Machine-learning estimates, not calculations

The 1NN complex of an empty Si lattice site with the Pt-on-Ge substitution in SiGe, ordered as zinc blende (the real alloy is random) was studied in ML-HSE06, where its binding energy (positive if they attract) (Fermi level at the valence band's top) equals 1.53 eV.